According to ML-r²SCAN, Sc3TmO6 [C2, #5] has a mean κ_lat at room temperature with no phonon–isotope scattering (r2SCAN phonon BTE) of 10 W m⁻¹ K⁻¹.
According to ML-HSE06, amorphous Al2O3-Sc2O3-SiO2 (33 mol% Sc2O3 and 21.4 mol% SiO2, balance Al2O3) (remark: a learned potential made the glass) has an estimated electronic band gap taking tail states into account of 5.4 eV.
According to ML-r²SCAN+rVV10, amorphous Te81Al10Si9 oxide (remark: a learned potential made the glass) has a material density of 5.1 g/cc.
At the ML-r²SCAN+rVV10 level, a Pd(111)/AgGaS2(103) stack (remark: this method failed a lab check) shows a separation work of 2.0 J/m².